{"compound": "P1 Rb1 Sn1", "space_group": "P63mc, No. 186", "method": "ML-DFT (r2SCAN)", "estimated bandgap energy [eV]": 1.04}